Estimates from a network trained on simulations for real and hypothetical materials (not calculations).

With ML-DFT-r2SCAN, we obtain for rhombohedral KCoTe2 in #166 a valence-band hole effective mass of 1.02 m₀.

Calculations on monoclinic Cs2RbGe2Br7 in #6 with ML-r²SCAN+rVV10 yield a valence-band hole effective mass of 0.248 m₀.

With ML-r²SCAN+U, we obtain for monoclinic CaAcCoNbO6 in #7 a valence-band hole effective mass of 7.9 m₀.

With ML-DFT-r2SCAN, we obtain for monoclinic MnRh2O4 in #4 a valence-band hole effective mass of 6.8 m₀.

With ML-r²SCAN+rVV10, we obtain for Cs2InBr5 in I4mm a valence-band hole effective mass of 2.47 m₀.

With ML-DFT-r2SCAN, we obtain for orthorhombic LiMg2ReN4 in #31 a valence-band hole effective mass of 2.97 m₀.

Calculations on hexagonal ZnBe3O4 in #190 with ML-DFT-r2SCAN yield a valence-band hole effective mass of 2.05 m₀.

Calculations on Li3CrAg3SeF10 in P-1 with ML-DFT-r2SCAN yield a valence-band hole effective mass of 6.1 m₀.

Calculations on ZrCoF6 in Fm-3m with ML-DFT-r2SCAN yield a valence-band hole effective mass of 35 m₀.

With ML-r²SCAN+U, we obtain for LiAgMoF6 in Pna21 a valence-band hole effective mass of 12.9 m₀.

With ML-r²SCAN+rVV10, without spin-orbit coupling, averaged at 300 K, over all directions, we obtain for triclinic GaScTeO6 in #2 a ⟨mh*⟩ of 4.1 m₀.

With ML-DFT-r2SCAN, we obtain for triclinic C12H22O4Pb in #2 a valence-band hole effective mass of 6.1 m₀.

Calculations on C10H6Cl6BaF2 in P-4b2 with ML-r²SCAN+rVV10 yield a valence-band hole effective mass of 7.9 m₀.

Calculations on LiCdPaS4 in Imma with ML-DFT-r2SCAN yield a valence-band hole effective mass of 1.29 m₀.

With ML-r²SCAN+U, we obtain for tetragonal CoCrTaO6 in #102 a valence-band hole effective mass of 3.4 m₀.

Calculations on monoclinic LaMoO4Cl in #7 with ML-DFT-r2SCAN yield a valence-band hole effective mass of 2.08 m₀.

With ML-r²SCAN, averaged at 300 K, over all directions, we obtain for triclinic Bi2B8O15 in #2 a ⟨mh*⟩ of 3.6 m₀.

Calculations on orthorhombic Ba3MgGe2 in #72 with ML-DFT-r2SCAN yield a valence-band hole effective mass of 0.50 m₀.

Calculations on Ge28H22Cl4N2Pt in P-1 with ML-r²SCAN+rVV10 yield a valence-band hole effective mass of 1.76 m₀.

Calculations on monoclinic CoCu2HgF12 in #7 with ML-r²SCAN+U+rVV10 yield a valence-band hole effective mass of 5.5 m₀.

With ML-DFT-r2SCAN, we obtain for Gd(SeO3)N in P21/m a valence-band hole effective mass of 2.88 m₀.

With ML-DFT-r2SCAN, we obtain for orthorhombic KPtInO4 in #74 a valence-band hole effective mass of 2.35 m₀.

Calculations on Cs3TlSb2 in C2/m with ML-DFT-r2SCAN yield a valence-band hole effective mass of 1.78 m₀.

Calculations on monoclinic Sm3GaSiAgS8 in #14 with ML-r²SCAN+rVV10 yield a valence-band hole effective mass of 3.7 m₀.